Estimated by a model fitted to DFT

Crystal & Symmetry & Case & Functional & Remark & Result \\
\hline
cubic Y2O3 & Ia-3 & F_O-I_O pair & estimated HSE06 & - & binding energy (attraction positive) for F_O(+1) + I_O(+3) → F_O–I_O(+4) -0.46 eV \\
quartz-type GeO2 & - & extra Cu atom between lattice sites and the As-on-Ge substitution on neighbouring sites & ML-predicted HSE06 & shallow levels aren't counted & depth of the 0/-2 level below the CBM 0.09 eV \\
germanium & - & substitutional C on the Ge site next to the Cl_Ge substitutional defect & ML-predicted HSE06 & shallow levels aren't counted & energy of the +2/+1 transition below the conduction band bottom 0.64 eV \\
monoclinic HfO2 & - & interstitial Ni next to interstitial O & surrogate HSE06 & - & neutral complex dissociation energy 2.23 eV \\
α-quartz SiO2 & - & Lu_Si-F_i complex & ML-HSE06 & - & binding energy (positive if they attract) (Fermi level at the valence band's top) 0.72 eV \\
hafnon (HfSiO4) & - & single Sr atom replacing Si paired with one S atom in place of a host O atom at nearest-neighbour distance & surrogate HSE06 & shallow levels aren't counted & transition level above valence band (+2/0) 2.26 eV \\
zinc-blende GaSb & - & vacancy of Sb next to interstitial Cu & ML-predicted HSE06 & - & binding energy of the pair in charge state 0 1.06 eV \\
MoS2 & - & interstitially diffusing F in the +1 charge state, bulk 2H & ML-r2SCAN & - & migration barrier 1.25 eV \\